ML estimates for possibly hypothetical materials (not first-principles results).

We ran ML-r²SCAN+rVV10 with HSE06 band edges on a palladium(111)/tin monoxide (001) stack and found that its n-type barrier height is -0.07 eV. We ran ML-r²SCAN+rVV10 with HSE06 band edges on TiN(001) on LaOBr(001) (matlockite structure) and found that its n-type barrier height is 0.48 eV. When a silver(001)/potassium tantalate (110) stack is calculated with ML-r²SCAN+rVV10 with HSE06 band edges, the n-type barrier height is -0.40 eV. We ran ML-r²SCAN+rVV10 with HSE06 band edges on an indium(101)/strontium fluoride (111) stack and found that its n-type barrier height is 3.13 eV. When a ruthenium(0001)/sodium tantalate (001) stack is calculated with ML-r²SCAN+rVV10 with HSE06 band edges, the n-type barrier height is 0.49 eV. We ran ML-r²SCAN+rVV10 with HSE06 band edges on TiN(001) on PbO(001) (litharge structure) and found that its n-type barrier height is 0.05 eV. When a vanadium(110)/BaO-ended barium stannate (001) stack is calculated with ML-r²SCAN+rVV10 with HSE06 band edges, the n-type barrier height is -0.74 eV. We ran ML-r²SCAN+rVV10 with HSE06 band edges on Pb(001) on Si3N4(10−10) (β-silicon nitride structure) and found that its n-type barrier height is 3.60 eV. When a molybdenum(110)/lanthanum gallate (120) stack is calculated with ML-r²SCAN+rVV10 with HSE06 band edges, the n-type barrier height is 1.95 eV. When an osmium(0001)/yttrium orthoaluminate (001) stack is calculated with ML-r²SCAN+rVV10 with HSE06 band edges, the n-type barrier height is 3.67 eV. We ran ML-r²SCAN+rVV10 with HSE06 band edges on a potassium(110)/yttrium orthovanadate (100) stack and found that its n-type barrier height is 0.07 eV. When a cerium(001)/tantalum(V) nitride (110) stack is calculated with ML-r²SCAN+rVV10 with HSE06 band edges, the n-type barrier height is 0.21 eV. When Zr(0001) on TiO2(110) (brookite structure) is calculated with ML-r²SCAN+rVV10 with HSE06 band edges, the n-type barrier height is 0.26 eV. When a cadmium(0001)/sodium oxide (110) stack is calculated with ML-r²SCAN+rVV10 with HSE06 band edges, the n-type barrier height is 0.79 eV. When a thallium(0001)/yttrium orthoaluminate (100) stack is calculated with ML-r²SCAN+rVV10 with HSE06 band edges, the n-type barrier height is 2.99 eV. When a tungsten(110)/tungsten trioxide (010) stack is calculated with ML-r²SCAN+rVV10 with HSE06 band edges, the n-type barrier height is -0.15 eV. When a silver(001)/zinc aluminate (001) stack is calculated with ML-r²SCAN+rVV10 with HSE06 band edges, the n-type barrier height is 2.33 eV. When a silver(001)/sodium tantalate (001) stack is calculated with ML-r²SCAN+rVV10 with HSE06 band edges, the n-type barrier height is 0.21 eV. When a ruthenium(0001)/lithium oxide (111) stack is calculated with ML-r²SCAN+rVV10 with HSE06 band edges, the n-type barrier height is 5.19 eV. We ran ML-r²SCAN+rVV10 with HSE06 band edges on a cobalt aluminide (110)/yttrium orthoaluminate (100) stack and found that its n-type barrier height is 3.23 eV. When a scandium trialuminide (111)/disilicon dinitride oxide (110) stack is calculated with ML-r²SCAN+rVV10 with HSE06 band edges, the n-type barrier height is 3.71 eV. When Re(0001) on Y2O3(110) (bixbyite structure) is calculated with ML-r²SCAN+rVV10 with HSE06 band edges, the n-type barrier height is 2.15 eV. We ran ML-r²SCAN+rVV10 with HSE06 band edges on a bismuth(0001)/boron oxide (011̄1) stack and found that its n-type barrier height is 2.92 eV. We ran ML-r²SCAN+rVV10 with HSE06 band edges on Pt(001) on Li3PO4(010) (lithiophosphate structure) and found that its n-type barrier height is 4.92 eV.